Estimated by a model fitted to DFT

With ML-hybrid DFT (HSE06), we obtain for a complex of Mn at an interstitial site and Be at an interstitial site in ferroelectric orthorhombic HfO₂ a binding energy E_b (Beᵢ[2-] + Mnᵢ[2-] -> (Beᵢ-Mnᵢ)[4-], > 0 is attractive) of 0.25 eV.
With ML-hybrid DFT (HSE06), we obtain for a complex of W on the B site and I on the As site in c-BAs a binding energy E_b (I_As[0] + W_B[+] -> (I_As-W_B)[+], > 0 is attractive) of 0.9 eV.
With ML-estimated hybrid DFT (HSE06), we obtain for La on Mo's site next to La on Mo's site in 2H-MoS2 in P63/mmc a binding energy E_b (La_Mo[0] + La_Mo[+] -> (La_Mo-La_Mo)[+], > 0 is attractive) of 1 eV.
With ML-hybrid DFT (HSE06), we obtain for a complex of S on the Zn site and Ca on the Zn site in zinc-blende ZnS a binding energy E_b (E_F at midgap, > 0 is attractive) of 0.38 eV.
With ML-hybrid DFT (HSE06), we obtain for a complex of W on the Ga site and C on the Ga site in monoclinic Ga₂O₃ (remark: shallow levels aren't counted) a transition level ε(3+/2+) measured from the VBM of 2.26 eV.
With surrogate DFT (r2SCAN), we obtain for Al-vacancy-assisted migration of Al-site Re in AlN (1- charge state) a migration barrier of 3.12 eV.
Calculations on a complex of Na on the Zr site and C on the O site in monoclinic ZrO₂ in P2₁/c, No. 14 with ML-estimated hybrid DFT (HSE06) yield a binding energy E_b (Fermi level at the host's own trapped hole's level, > 0 is attractive) of 1.91 eV.
Calculations on a complex of Mn at an interstitial site and Fe at an interstitial site in zinc-blende SiGe in F4̄3m, No. 216 (ordered alloy structure) with surrogate hybrid DFT (HSE06) yield a binding energy E_b (Feᵢ[0] + Mnᵢ[0] -> (Feᵢ-Mnᵢ)[0], > 0 is attractive) of 0.47 eV.
With surrogate hybrid DFT (HSE06), we obtain for a complex of Be at an interstitial site and Ag on the Ga site in GaN (remark: shallow levels aren't counted) a transition level ε(+/0) measured from the VBM of 0.63 eV.
Calculations on a complex of a vacant O site and K on the Zn site in ZnO with ML-predicted hybrid DFT (HSE06) yield a binding energy E_b (E_F at the CBM, > 0 is attractive) of 0.76 eV.
With surrogate hybrid DFT (HSE06), we obtain for a complex of Ta on the Al site and Re on the Al site in theta-Al₂O₃ (remark: shallow levels aren't counted) a transition level ε(+/0) measured from the VBM of 4.76 eV.
With ML-hybrid DFT (HSE06), we obtain for a complex of Be at an interstitial site and Mg on the In site in InP a binding energy E_b (E_F at midgap, > 0 is attractive) of 0.92 eV.
Calculations on a complex of Cl at an interstitial site and Sc on the Si site in 4H-SiC with surrogate hybrid DFT (HSE06) (remark: shallow levels aren't counted) yield a transition level ε(+/0) measured down from the CBM of 2.8 eV.
With surrogate hybrid DFT (HSE06), we obtain for La on In's site next to S on O's site in bixbyite In2O3 in Ia-3 (remark: shallow levels aren't counted) a transition level ε(4+/2+) measured from the VBM of 0.9 eV.
With surrogate hybrid DFT (HSE06), we obtain for a complex of N at an interstitial site and Sr on a lattice site in diamond (C) (remark: shallow levels aren't counted) a transition level ε(2+/+) measured from the VBM of 0.37 eV.
With estimated hybrid DFT (HSE06), we obtain for interstitial Hf diffusion in GaP (2+ charge state) a migration barrier of 1.67 eV.
With ML-estimated hybrid DFT (HSE06), we obtain for a complex of Cl at an interstitial site and Ga on the Sn site in rutile SnO₂ a binding energy E_b (Ga_Sn[+] + Clᵢ[+] -> (Ga_Sn-Clᵢ)[2+], > 0 is attractive) of 0.93 eV.
Calculations on Pt on Ge's site next to interstitial Cl in diamond-cubic Ge in Fd-3m with ML-hybrid DFT (HSE06) yield a binding energy E_b (E_F at midgap, > 0 is attractive) of 0.98 eV.
With surrogate hybrid DFT (HSE06), we obtain for Be on B's site next to Cl on N's site in h-BN in P63/mmc (remark: shallow levels aren't counted) a transition level ε(+/0) measured from the VBM of 4.76 eV.
Calculations on F on Te's site next to a vacancy of Te in zinc-blende CdTe in F-43m with ML-hybrid DFT (HSE06) yield a binding energy E_b (F_Te[-] + Va_Te[0] -> (F_Te-Va_Te)[-], > 0 is attractive) of 0.48 eV.
With ML-predicted hybrid DFT (HSE06), we obtain for a complex of C at an interstitial site and Pd on a lattice site in Si a binding energy E_b (E_F at the VBM, > 0 is attractive) of 1.04 eV.
With ML-hybrid DFT (HSE06), we obtain for Ta on Zn's site next to interstitial N in InGaZnO4 in P2/m (an ordered alloy) (remark: shallow levels aren't counted) a transition level ε(2+/+) measured from the VBM of 2.81 eV.
With estimated hybrid DFT (HSE06), we obtain for a complex of Lu on the La site and Ge on the La site in hexagonal La₂O₃ in P3̄m1, No. 164 a binding energy E_b (Ge_La[+] + Lu_La[+] -> (Ge_La-Lu_La)[2+], > 0 is attractive) of 0.34 eV.
With ML-predicted hybrid DFT (HSE06), we obtain for a complex of Cu at an interstitial site and Sn on the Ca site in cubic CaF₂ a binding energy E_b (E_F at midgap, > 0 is attractive) of -0.38 eV.